Formula & Symmetry & Method & Volume-normalised absorption cross-section of a small spherical particle in water over 400–700 nm [μm²/μm³] \\
\hline
SrSc5Zn6 & Cmmm & ML-DFT-r2SCAN & 18.0 \\
Pd$_{4}$SnCo$_{3}$ & #6 & ML-DFT-r2SCAN & 16.9 \\
Ba$_{3}$Sr$_{2}$Sc$_{9}$B$_{4}$Pt$_{18}$ & #123 & ML-DFT-r2SCAN & 21.1 \\
Ca$_{3}$Ni$_{2}$Ag$_{4}$ & #12 & ML-DFT-r2SCAN & 25.6 \\